Q: What does ML-DFT-r2SCAN give for Gd2AuGe2 [C2/m]?
A: The bulk modulus is 89 GPa.

Q: What does ML-DFT-r2SCAN give for Au/Ge site exchange in Ca4Au5Ge2 [P2/m] (charge: 0)?
A: The energy to exchange two nearby atoms is 0.15 eV.

Q: What does ML-r2SCAN+rVV10 give for ThNbC2 [Pnma]?
A: The shear modulus is 115 GPa.

Task: estimate the ML-HSE06+SOC result for an In0.3125Al0.6875As0.625P0.375/GaP heterostructure on Si0.75Ge0.25(001) (remark: this method failed a lab check).
Answer: hole barrier from the first layer into the second 0.09 eV

Q: What does ML-DFT-r2SCAN give for LiNi3Ag2B3O9 [P-1] (at 300 K)?
A: The isotopically pure lattice thermal conductivity is 2.72 W/(m K).

Task: estimate the ML-DFT-r2SCAN result for a-Zr0.65P0.35O1.424N0.5 (remark: a learned potential made the glass).
Answer: static dielectric constant 17.5

Task: estimate the ML-DFT-r2SCAN result for AcCuSbH [P3m1].
Answer: hole mass 0.272 m_e

Q: What does ML-DFT-r2SCAN give for Cu2Sc5In2 [P1]?
A: The predicted band gap is 0.00 eV.

Task: estimate the ML-DFT-PBEsol result for Cu2BeGeS4 [P1].
Answer: bulk modulus 89 GPa

Q: What does ML-DFT-r2SCAN give for Mg2CdAg3As3O12 [Pnma]?
A: The static dielectric constant is 10.5.

Task: estimate the ML-DFT-r2SCAN result for YBS3 [P21/c] (remark: without LO-TO splitting).
Answer: highest zone-center phonon frequency 839 cm-1

Q: What does ML-r2SCAN+rVV10 with HSE06 band edges give for cubic CaO(100) covered by scheelite-type CaWO4(001), lattice match 2?
A: The valence offset (film less substrate) is -2.28 eV.

Q: What does ML-DFT-r2SCAN give for I in Ru at 850 K?
A: The free energy of segregation to grain boundaries is -1.41 eV.

Task: estimate the ML-DFT-r2SCAN result for YZn6Ga2 [P4/mmm].
Answer: plasma frequency 5.96 eV

Task: estimate the ML model of a dielectric-dependent hybrid+SOC result for a SrTiO3/AgSbO3 heterostructure on Sr0.5Pb0.5SnO3(001) (remark: this method failed a lab check).
Answer: hole barrier from the first layer into the second -0.28 eV

Task: estimate the ML-r2SCAN with HSE06's shift result for a-(GeO2)0.48(ZnO)0.3(SnO2)0.18(WO3)0.04 (remark: a learned potential made the glass; this method failed a lab check).
Answer: predicted Tauc gap 3.39 eV